Estimated by a model fitted to DFT

Within ML-predicted r2SCAN+rVV10, Ta4AlC3(0001)/Cu(110) is found to have a work of separation of 3.9 J/m².
Within ML-predicted r2SCAN+rVV10, Na(110)/CuRhO2(01-12) (remark: this method failed a lab check: work of separation) is found to have a work of separation of 1.4 J/m².